NaAl(SeO4)2 (P-3m1) | ML-HSE | optical dielectric constant 2.54
Cs3RbFeTe (Pmn2_1) | ML-r²SCAN | optical dielectric constant calculated with r2SCAN 4.95
Ag2InAlSe2S2 (C2) | ML-HSE | optical dielectric constant 5.80
Bi(SiO3)F (P-62m) | ML-HSE | optical dielectric constant 3.48
Ca2SnTiGe2O10 (P-1) | ML-HSE | optical dielectric constant 3.60
Li2GeF6 (P4_2/mnm) | ML-HSE | optical dielectric constant 2.03
La4As3O14 (P-1) | ML-r²SCAN | optical dielectric constant calculated with r2SCAN 3.93
BaZnO2 (Pbca) | ML-r²SCAN | optical dielectric constant calculated with r2SCAN 4.05
BaMgHgF6 (C2/c) | ML-HSE | optical dielectric constant 2.19
Pa2Zn2Pb4O11 (P-1) | ML-r2SCAN and HSE06 | optical dielectric constant 4.85
BaMg3S4 (R3) | ML-r2SCANh | optical dielectric constant 4.05
BaCa2Y2Al8O18 (P-3m1) | ML-r²SCAN | optical dielectric constant calculated with r2SCAN 3.00